Approximate values from a learned model (not calculations).

Calculations on migration of the yttrium vacancy in YBi₃RuO₈ (yttrium bismuth ruthenium oxide) [I4/mmm, #139] (ion charge: 3, path: the easiest) with ML-r2SCAN on a learned potential's paths yield a diffusion barrier of 3.1 eV.
Calculations on sulfur interstitial migration in ordered Mg₁.₅Zn₄.₅MnS₇ [I4̄2m, #121] (path: the easiest) with ML-r2SCAN on a learned potential's paths yield a diffusion barrier of 0.6 eV.
Calculations on oxygen interstitial migration in Zr₆Ta₃RuO₄ (zirconium tantalum ruthenium oxide) [P1̄, #2] (path: the easiest) with ML-r2SCAN on a learned potential's paths yield a diffusion barrier of 1.9 eV.
With ML-r2SCAN on a learned potential's paths, we obtain for germanium interstitial migration in BaPd₄Ge₁₂ (barium palladium germanide) [Im3̄, #204] (path: the easiest) a diffusion barrier of 0.4 eV.
Calculations on palladium interstitial migration in intermetallic Pd₅Sn₂ [Pnma, #62] (path: the easiest) with ML-r2SCAN on a learned potential's paths yield a diffusion barrier of 0.4 eV.
With ML-HSE06 on a learned potential's paths, we obtain for copper interstitial migration in LaCuO₂ (lanthanum copper oxide) [R3̄m, #166] (ion charge: 1, path: the easiest) a diffusion barrier of 0.5 eV.
Calculations on Mg migration by the vacancy mechanism in MgTa4O11 [P6322] (charge: 2, path: the easiest) with ML-r2SCAN on a learned potential's paths yield a diffusion barrier of 1.7 eV.
Calculations on migration of the arsenic vacancy in As₃ClO₆Pb₂ [C2/m, #12] (ion charge: 2, path: the easiest) with ML-HSE06 on a learned potential's paths yield a diffusion barrier of 1.2 eV.
With ML-r2SCAN on a learned potential's paths, we obtain for O migration by the vacancy mechanism in Zn3Sn2O7 [Cmcm] (charge: -2, path: the easiest) a diffusion barrier of 1.0 eV.
Calculations on migration of the iron vacancy in B₆CrFe₆O₁₈Sc [R3̄, #148] (ion charge: 2, path: the easiest) with ML-HSE06 on a learned potential's paths yield a diffusion barrier of 1.4 eV.
With ML-HSE06 on a learned potential's paths, we obtain for migration of the oxygen vacancy in CsOH·3H₂O [P2₁/c, #14] (ion charge: -2, path: the easiest) a diffusion barrier of 0.6 eV.
Calculations on cobalt interstitial migration in ZrCoAs (zirconium cobalt arsenide) [R3m, #160] (path: the easiest) with ML-r2SCAN on a learned potential's paths yield a diffusion barrier of 1.3 eV.
With ML-r2SCAN on a learned potential's paths, we obtain for migration of the oxygen vacancy in I₂InLaMg₂O₁₂ [C2, #5] (ion charge: -2, path: the easiest) a diffusion barrier of 1.1 eV.
Calculations on migration of the zinc vacancy in Zn₂HfO₄ (zinc hafnium oxide) [R3̄, #148] (ion charge: 2, path: the easiest) with ML-r2SCAN on a learned potential's paths yield a diffusion barrier of 0.7 eV.
With ML-HSE06 on a learned potential's paths, we obtain for migration of the barium vacancy in Ba₃Ge₄P₆ [P2₁/m, #11] (ion charge: 3, path: the easiest) a diffusion barrier of 1.0 eV.
With ML-HSE06 on a learned potential's paths, we obtain for migration of the oxygen vacancy in ordered Ti₀.₅Zr₀.₅O₂ [P4̄m2, #115] (ion charge: -2, path: the easiest) a diffusion barrier of 0.5 eV.